These notes report only estimates from a machine-learned model of what the named methods would give, not calculations or measurements. Some random noise has been added.

Q: What is the surrogate HSE association energy (neutral defects, positive if bound) for a selenium-for-oxygen substitution next to a chromium-for-titanium substitution in rutile (TiO$_2$)? A: about 1.53 eV.
Next is the nitrogen–phosphorus complex (N_C–P_Si) in 4H-CSi, where surrogate HSE puts the binding energy Eb (energy cost of separating the pair) for neutral pair from neutral constituents at 1.63 eV.
This section concerns a ruthenium interstitial defect paired with antimony on the sulfur site in tungstenite (WS2) (P6_3/mmc), whose complex binding energy (neutral pair from neutral constituents, energy cost of separating the pair) in surrogate HSE is about 1.3 eV.
Result for the W_Zr–Pt_i complex in zircon (ZrSiO4), surrogate HSE level, E_bind (neutral pair from neutral constituents, energy released on pairing): about 4.58 eV.
The surrogate HSE prediction for the pairing energy (isolated defects minus complex) for neutral pair from neutral constituents of the Cu-O pair (Cu_{i}–O_{i}) in zinc-blende gallium(III) antimonide (F-43m, No. 216) is 0.75 eV.
For bromine at the oxygen position paired with vanadium at the scandium position in C-type scandium sesquioxide, the surrogate HSE binding energy (neutral pair from neutral constituents, positive = bound) is 0.1 eV.
Q: What is the surrogate HSE E$_{bind}$ (energy released on pairing) for neutral defects for a molybdenum interstitial next to a cobalt-for-gallium substitution in CuAu-I ordered InGaAs$_2$ (P-4m2, an ordered alloy)? A: 1.7 eV.
The surrogate HSE number for the binding energy E$_b$ (neutral defects, positive if bound) of the complex formed by a rhenium atom occupying a silicon lattice site and hafnium at an interstitial site in 4H-silicon carbide is 3.3 eV.
If surrogate HSE is used for a substitutional Pt impurity at the In site adjacent to a substitutional Bi impurity at the In site in bixbyite In2O3 (Ia-3, No. 206), the resulting binding energy of the complex for neutral defects (isolated defects minus complex) is about -0.1 eV.
